Predictions of a model fitted to DFT for materials that may not exist (not simulated directly)

We ran ML-r2SCAN+U on CoSb2MoF16 (P2/m) and found that its estimated band gap Eg is 1.9 eV.
We ran ML-r2SCAN meta-GGA on Fe3Ge2Si2 (Cmm2) and found that its ħω_p is 2.0 eV.
We ran ML-r2SCAN+rVV10 on Ba3SiO5(112)/Ag2BaSnSe4(001) (remark: this method failed a lab check) and found that its interfacial work of separation is 0.7 J m⁻².
When Zn3Ca4LiP5 (P6_3/mmc) is calculated with ML-r2SCAN meta-GGA, the electron band mass is 0.5 m₀.